Machine-learning estimates, not calculations

ML-HSE06 predicts that a Re_Mo substitution next to Ti substituting for Mo in 2H-MoS2 (P63/mmc) has a binding energy for E_F pinned at the conduction band's bottom of 0.41 eV.
ML-HSE06 predicts that Si on the O site next to Zr substituting for Hf in monoclinic HfO2 has a binding energy (positive if they attract) (Si_O(-1) + Zr_Hf(0) → Si_O–Zr_Hf(-1)) of 0.16 eV.
surrogate HSE06 predicts that Ga on Zn's site next to interstitial Zn in wurtzite ZnO (P63mc) has a neutral-state association energy of -0.55 eV.
surrogate HSE06 predicts that interstitial Li directly beside the Li_i defect in bixbyite In2O3 has a binding energy for Li_i(+1) + Li_i(+1) → Li_i–Li_i(+2) of -0.2 eV.